Within ML-r2SCAN, Hf3Ti2GaIr8 [No. 187] is found to have a bulk modulus of 249 GPa.
Within ML-r2SCAN, Li3Mg5 [No. 65] is found to have a shear modulus of 16.7 GPa.
BaYAlTiO6 [No. 71] was studied in ML-r2SCAN, where its predicted band gap equals 2.83 eV.
CoPd6Au [No. 123] was studied in ML-r2SCAN, where its shear modulus equals 53 GPa.
Y12Mg21Zr21Si4 [No. 25] was studied in ML-r2SCAN, where its predicted band gap equals 0.00 eV.
Pd in an hcp Co matrix (T = 600 K) was studied in ML-r2SCAN, where its free energy of segregation to grain boundaries equals -0.26 eV.
The (110) surface of C7H11N3O2S [P-1] (from the bulk band edges) was studied in ML-r2SCAN, where its ionization potential equals 5.60 eV.
Within ML-r2SCAN+rVV10 with HSE06 band edges, a film of tetragonal WSi2(110) on rhombohedral BaSiF6(11-20) (remark: this method failed a lab check) is found to have an electron barrier of 3.57 eV.
Within ML-r2SCAN+rVV10, Rb2NaYbBr6 [No. 225] is found to have a hole mass of 2.35 m_e.
BNb7O19 [P-6c2] was studied in ML-r2SCAN, where its mean lattice thermal conductivity with one isotope of each element at 300 K by the Boltzmann equation in r2SCAN equals 2.11 W/(m K).
Within ML-r2SCAN+rVV10, amorphous Bi84Lu16 oxide (remark: a learned potential made the glass) is found to have a density of 8.45 g/cm³.
A substitutional Sn impurity at the In site (SnIn) in CsLaIn2Cl6 [No. 146] (in the growth that favours it most) was studied in ML-r2SCAN+rVV10 with HSE06 band edges (remark: further charges may be stable), where its formation energy with Fermi level in mid gap equals 0.95 eV.
Within ML-r2SCAN, the GaP(100)/YC2 interface is found to have an interface energy of -0.25 J/m².
CaMg4Zn [No. 51] was studied in ML-r2SCAN, where its bulk modulus equals 36.8 GPa.
Within ML-r2SCAN, B5Bi2Te [No. 8] is found to have a resistivity at 300 K of 22.5 μΩ cm.
Within ML-r2SCAN+rVV10 with HSE06 band edges, monolayer HfSe2 on Cu(110) (remark: this method failed a lab check) is found to have an electron barrier of 0.18 eV.
Within ML-HSE06 with spin-orbit coupling where it matters, orthorhombic antiperovskite Ba3SiO (carriers: both) is found to have a mean electron mass of 0.34 electron masses.
Within ML-r2SCAN with HSE06 band edges, interstitial As in MgGa2GeN4 [I-42m] (in the growth that favours it most) (remark: further charges may be stable) is found to have a formation energy with Fermi level in mid gap of 7.32 eV.
amorphous W48Si28Zr16Al8 oxide was studied in ML-r2SCAN+rVV10 (remark: a learned potential made the glass), where its formation energy equals -2.64 eV/atom.
Within an ML model of the study of adsorption in HSE06+D4 (starting from r2SCAN's structures), the (010) Ag2CdGeTe4 surface [No. 7] is found to have an adsorption energy of OH by HSE06+D4 of 1.11 eV.
NbNi5Al6 [No. 65] was studied in ML-r2SCAN, where its predicted band gap equals 0.00 eV.
Within ML-r2SCAN, a dilute Sb solute in Pt [Fm-3m] is found to have a heat of solution from its element of -0.57 eV.
Within ML-r2SCAN+rVV10, rhombohedral NaYS2(10-14) deposited on hexagonal Hf2S(0001) (remark: this method failed a lab check) is found to have a work of separation of 1.87 J/m².
amorphous Sb49Mg45Al6 oxide was studied in an ML model of a learned potential, where its density equals 4.10 g/cm³.